Predictions of a model fitted to DFT for real and hypothetical materials (not calculations).

Calculations on a (10-1)-oriented surface of GdMoN<sub>3</sub> (C2/c, monoclinic) with ML-DFT (PBEsol) yield an ionisation energy of 5.33 eV.
Calculations on Li<sub>3</sub>Ga<sub>2</sub>Zn<sub>4</sub> (P1, triclinic) with ML-DFT (r2SCAN) yield a formation energy of -0.22 eV atom⁻¹.
With ML-DFT (r2SCAN), we obtain for Ca6As2ON (P4/mmm) an ω<sub>p</sub> of 2.79 eV.
Calculations on R-3m SmSI(0001) on Fm-3m Li2S(111) with ML-r2SCAN+rVV10 with HSE06 band edges (remark: 4f levels left out) yield a VBO (SmSI relative to Li<sub>2</sub>S) of -1.45 eV.
Calculations on P6<sub>3</sub>/mmc LiO (0001) covered by I-42d SiO<sub>2</sub> (101) with ML-r2SCAN+rVV10 with HSE06 band edges yield a VBO (SiO<sub>2</sub> relative to LiO) of -3.63 eV.
With ML-r2SCAN+rVV10, we obtain for Fd-3m HfMo<sub>2</sub> (100) covered by I4/mcm Mo<sub>5</sub>Si<sub>3</sub> (100) (remark: this method failed a lab check) a work of separation per unit area of 5.13 J/m².
Calculations on the β-Al<sub>1.25</sub>In<sub>0.5</sub>Ga<sub>0.25</sub>O<sub>3</sub>/β-Al<sub>1.5</sub>In<sub>0.25</sub>Ga<sub>0.25</sub>O<sub>3</sub> heterojunction, coherently strained to (010)-oriented β-Al<sub>0.25</sub>In<sub>0.5</sub>Ga<sub>1.25</sub>O<sub>3</sub> with an ML model of a dielectric-dependent hybrid with spin–orbit coupling (remark: this method failed a lab check) yield a VBO (β-Al<sub>1.25</sub>In<sub>0.5</sub>Ga<sub>0.25</sub>O<sub>3</sub> relative to β-Al<sub>1.5</sub>In<sub>0.25</sub>Ga<sub>0.25</sub>O<sub>3</sub>) of 0.03 eV.
Calculations on Ir<sub>2</sub>CuGa<sub>3</sub> (C2, monoclinic) with ML-DFT (r2SCAN) yield an ω<sub>p</sub> of 2.66 eV.